formula	symmetry	theory	predicted band gap [eV]
Bi2InNbO7	Imma	ML-HSE06	3.1